Estimates, from a fitted model

Columns: ML-estimated band gap E_g [eV]; ML-estimated formation enthalpy [eV/atom]
Gd₀.₀₂₅₂Ce₀.₁₁₄₈Co₄Sb₁₁.₆₈ is 0.23 -0.19
Ti₁.₈₅V₀.₁₅O₃ is 0.32 -3.13
LaAgTe₂ (R-3m, No. 166) is 1.26 -1.18
Cu0.5Fe0.15GeS4Pb1.6 is 1.32 -0.50
NaAuSe₂O₈ is 2.60 -0.82
Li₀.₂Zn₀.₈Ga₁.₅₄Ge₀.₄₆N₃ is 3.01 -0.57
Rb₀.₉Cs₀.₁F is 9.92 -2.87
CdS₀.₂Te₀.₈ is 1.46 -0.55
La₂Ge₁.₉₂Sn₀.₀₈Se₇ is 1.56 -1.24
Sc1.8Bi1.2Se4Cl5O10 is 3.86 -1.54
Ag₂S₀.₇₅Se₀.₂₅ is 0.68 -0.12
As₂Y₀.₁Er₃.₉O₁₁ is 5.26 -3.12
NdAl₃S₆ is 2.81 -1.63
Cs₂RbVO₄ is 4.10 -2.34
Na₅Gd(SO₄)₄ is 6.13 -2.17
RbVSe₂O₇ is 2.71 -1.58
Rb₂Cr₂TeS₃ is 1.39 -1.06
Ba₀.₈₉Y₀.₁₁TiO₃ is 3.30 -3.48
K₃LaZn₃GeSe₈ is 2.23 -1.20
Sr₃W₃ClO₈ is 0.82 -2.53
K₀.₈Tl₀.₂Se is 1.56 -0.97
Sr6TeSe1.5S3.5 is 3.64 -2.33
Gd₄TiS₄O₄ is 1.11 -3.00
Te₁.₃Se₀.₇W is 0.93 -0.30
Cr₀.₇V₀.₃Cl₂O₂F₆ is 2.62 -1.51
InGaHfO₅ is 4.17 -2.71
AgGaSiS₄ is 3.44 -0.76
SrCe₂Te₄ (Pnma, No. 62) is 1.42 -1.80
K₀.₁₆Cs₁.₈₄TiCl₆ is 2.50 -2.10
Sr₂NdInSe₅ is 2.29 -1.80
Tb₀.₈La₀.₂CrO₄ is 1.22 -2.79
Ag3TaSe4 is 2.26 -0.45